Reminder to self: ML-estimated static dielectric constant of magnesium titanium niobium oxide (MgTiNb2O8) (P2/c, no. 13) = 20.5.
Product: Ba4Gd2N4O
ML-estimated relative permittivity: 35.2
Product: Ba2NiSi2O7
ML-estimated static dielectric constant: 14
Re: ML-estimated static dielectric constant of Ba1.9Sr0.1YbNbCe0.018O6.04
It's 28.